compound; symmetry; case; theory; remark; result
cubic K3NbO4; I-43m, No. 217; -; ML-r2SCAN+rVV10; -; energy of formation -2.39 eV per atom
Pd8Pt; I4/mmm; (001) surface; ML-r2SCAN; -; surface energy 1.83 J/m²
glassy La2O3-HfO2-SiO2-B2O3 (molar ratio 32.9:30:27.1:10); -; -; ML-r2SCAN+rVV10; a learned potential made the glass; Young's modulus 85 GPa
orthorhombic Sr3SiO; Pnma, No. 62; Si-on-O antisite defect; ML-HSE06; further charges may be stable; transition level above valence band (+1/0) 0.24 eV